Output of a DFT surrogate for materials that may not exist (not calculations)

Compound	Symmetry	Theory	Result
Li₂HgSiSe₄	#25	ML-r2SCAN+rVV10	volume per atom 23.7 Å³/atom
Ca₃Pt	#221	ML-r2SCAN	bulk modulus (K) 34 GPa